Estimates, from a fitted model

For each compound: ML-estimated melting point T_m [kelvin]; ML-estimated enthalpy of formation from the elements [eV/atom]; ML-estimated atomic volume [Å³]; ML-estimated thermal conductivity [W/(cm K)]
Al2Pd2Sr: 1400 -0.77 20.1 0.368
HfP (Pm-3m): 2500 -1.4 17.52 0.284
Na2Ga: 600 -0.06 27.2 0.270
V2S5: 1100 -0.8 18.28 0.0346
F2: 78 -0.22 15.15 0.0233
CuZn3As2: 1100 -0.25 17.53 0.0328
PdCa: 1300 -0.66 21.8 1.23
Bi3CBr5: 520 -0.34 31.2 0.0059
BBr: 460 -0.33 24.1 0.057
LiYSe2: 1700 -1.9 23.3 0.0256
FeIr2As: 1500 -0.18 13.82 0.097
Mn2Ce: 1200 -0.13 18.20 0.055
ErCs3Cl6: 1100 -2.5 37.2 0.0067
Ba0.2Eu0.8: 1100 -0.09 50.3 0.0126
GeCl2: 420 -0.9 26.0 0.0157
VAg3Te4: 830 -0.17 30.1 0.0082
Sb2I: 710 -0.11 35.3 0.0113
EuCd (Pm-3m): 1100 -0.40 30.5 0.201
Nb6.7Fe6.3: 1800 -0.09 14.44 0.136
CaGeAu3: 1100 -0.49 20.0 0.224
CdGa2Nd2: 1400 -0.61 24.5 0.090
Al8S3 (C2/m, monoclinic): 1100 -0.49 18.28 0.233
Ba0.37Sr0.63F2: 1600 -4.2 17.50 0.0335
SnNaBr3: 520 -1.2 32.1 0.00438